ML-r²SCAN predicts that the (110) surface of Na3Cu3As2S6 (I-43m) has a specific surface energy of 0.34 J/m^2.
ML-r²SCAN predicts that the (11$\bar{1}$) face of LiTi$_{2}$N$_{3}$ (#12) has a specific surface energy of 1.26 J/m^2.
ML-GGA-PBEsol gives the (01$\bar{1}$2) face of Sc$_{8}$Ti$_{9}$SnC$_{36}$ (#166) a specific surface energy of 1.65 J/m^2.
ML-GGA-PBEsol gives the (0001) surface of Li3Rh2Be13 (P-31m) a specific surface energy of 1.80 J/m^2.